Surrogate-model predictions

Fm-3m Ni(100) on Pmn21 Ag3PS4(010)
functional: estimated r²SCAN+rVV10
remark: this method failed a lab check: work of separation
work of separation per unit area: 2.09 J m-2

InS(100)/ZnGeAs₂(110)
functional: estimated r²SCAN+rVV10
work of separation per unit area: 0.74 J m-2

Fd-3m ZrMo2(111) on P21/c Pt5Se4(001)
functional: estimated r²SCAN+rVV10
work of separation per unit area: 3.31 J m-2

ZnAl₂O₄(110)/CuBSe₂(101)
functional: estimated r²SCAN+rVV10
work of separation per unit area: 1.17 J m-2

Au(111)/CoB(001)
functional: estimated r²SCAN+rVV10
work of separation per unit area: 3.11 J m-2

Fd-3m LuRh2(110) on Fd-3m HfMo2(110)
functional: estimated r²SCAN+rVV10
work of separation per unit area: 5.71 J m-2

VTc(111)/La₂BiO₂(101)
functional: estimated r²SCAN+rVV10
work of separation per unit area: 2.56 J m-2

CoSi₂(111)/Sr₃V₂O₈(0001)
functional: estimated r²SCAN+rVV10
remark: this method failed a lab check: work of separation
work of separation per unit area: 0.6 J m-2

NbGe₂(101̄0)/trigonal SiO₂(011̄1)
functional: estimated r²SCAN+rVV10
remark: this method failed a lab check: work of separation
work of separation per unit area: 1.63 J m-2

Fm-3m Ir(110) on I4/mmm Th2N2Te(102)
functional: estimated r²SCAN+rVV10
remark: this method failed a lab check: work of separation
work of separation per unit area: 2.26 J m-2

NaInSe₂(011̄2)/CuCrO₂(11̄02)
functional: estimated r²SCAN+rVV10
work of separation per unit area: 0.58 J m-2

ZnTiO₃(0001)/rhombohedral MoS₂(0001)
functional: estimated r²SCAN+rVV10
work of separation per unit area: 0.62 J m-2